Formula  Symmetry  Case  Functional  Remark  Result
tin dioxide (SnO2)  I-42d  O vacancy (V_{O})  ML-r2SCAN with HSE06 band edges  further charges may be stable  (−/0) CTL above the VBM 3.97 eV
amorphous GeMgOxNy (Ge:Mg = 80:20, O:N = 90:10)  -  -  ML-r2SCAN with HSE06's shift  a learned potential made the glass; this method failed a lab check  predicted Tauc band gap 3.97 eV
amorphous Nb0.71W0.29O2.645  -  -  ML-r2SCAN+rVV10  a learned potential made the glass  density 4.31 g/cm³
NaAlTe2  P1  -  ML-r2SCAN+rVV10  without LO-TO splitting  ω_max(Γ) 347 cm⁻¹